# Approximate values from a learned model for known or invented materials (not calculations)

Q: What does ML-HSE06+SOC give for In0.3125Ga0.6875As/Al0.1875Ga0.8125As0.75Sb0.25 on InP(001) (remark: this method failed a lab check)?
A: The electron barrier from the first layer into the second is 0.41 eV.

Q: What does ML-HSE06+SOC give for a ZnxMg1−xSe (x = 0.1875)/InxAl1−xAs (x = 0.1875) heterostructure, pseudomorphic on InP(001) (remark: this method failed a lab check)?
A: The electron barrier from the first layer into the second is -0.03 eV.

Q: What does ML-HSE06+SOC give for an Al0.8125Ga0.1875As0.8125P0.1875/In0.5625Ga0.4375As0.8125P0.1875 heterostructure, pseudomorphic on Ge(110) (remark: this method failed a lab check)?
A: The electron barrier from the first layer into the second is -0.40 eV.

Task: estimate the ML-HSE06+SOC result for an InxAl1−xAs (x = 0.5625)/CdS1−xTex (x = 0.1875) heterostructure, pseudomorphic on InP(001) (remark: this method failed a lab check).
Answer: electron barrier from the first layer into the second -0.41 eV

Task: estimate the ML-HSE06+SOC result for a Si1−xGex (x = 0.625)/Si1−xSnx (x = 0.03125) heterostructure, pseudomorphic on Si0.75Ge0.25(001) (remark: this method failed a lab check).
Answer: electron barrier from the first layer into the second -0.32 eV

Task: estimate the ML-HSE06+SOC result for a GaP/Al0.5Ga0.5As0.6875P0.3125 heterostructure, pseudomorphic on GaAs0.1875P0.8125(001) (remark: this method failed a lab check).
Answer: electron barrier from the first layer into the second -0.17 eV

Task: estimate the ML-HSE06+SOC result for an InAs1−xPx (x = 0.8125)/AlAs0.75P0.125Sb0.125 heterostructure, pseudomorphic on GaAs(001) (remark: this method failed a lab check).
Answer: electron barrier from the first layer into the second 0.32 eV

Q: What does ML-HSE06+SOC give for Hg0.125Zn0.375Cd0.5S0.4375Se0.5625/In0.4375Al0.5625As0.9375Sb0.0625 on InP(001) (remark: this method failed a lab check)?
A: The electron barrier from the first layer into the second is 0.55 eV.

Task: estimate the ML-HSE06+SOC result for GaP/GaAs on In0.1875Al0.8125As(001) (remark: this method failed a lab check).
Answer: electron barrier from the first layer into the second -0.04 eV

Task: estimate the ML-HSE06+SOC result for Cd0.875Mg0.125Se/CdTe on CdSe0.6875Te0.3125(110) (remark: this method failed a lab check).
Answer: electron barrier from the first layer into the second 0.74 eV

Task: estimate the ML-HSE06+SOC result for an Al0.8125Ga0.1875P0.75Sb0.25/InxGa1−xP (x = 0.625) heterostructure, pseudomorphic on InP(001) (remark: this method failed a lab check).
Answer: electron barrier from the first layer into the second -0.04 eV

Task: estimate the ML-HSE06+SOC result for an Al0.375Ga0.625As0.625P0.375/Al0.9375Ga0.0625As0.9375Sb0.0625 heterostructure, pseudomorphic on Si0.25Ge0.75(001) (remark: this method failed a lab check).
Answer: electron barrier from the first layer into the second -0.15 eV